Neural-network predictions for known or invented materials (not simulated directly)

Within ML-r2SCAN, the rubidium technetium hydride Rb3TcH8 [I-42m] is found to have an ab-plane effective electron mass of 1.51 m_0.